Surrogate-model predictions

Crystal & Symmetry & Case & Functional & Binding energy (positive if they attract) (P_Hf(-3) + v_O(0) → P_Hf–v_O(-3)) [eV] \\
\hline
polar orthorhombic HfO2 & Pca21 & P on Hf's site next to a vacancy of O & ML-predicted HSE06 & 1.38 \\